## C3Ir3SiP2 (P-62m, No. 189)
ML-DFT (r2SCAN) results
mean interband ε2 from 800 to 2500 nm: 13.5

## TiReAl2 (Fm-3m, No. 225)
ML-DFT (r2SCAN) results
mean interband ε2 from 800 to 2500 nm: 27.9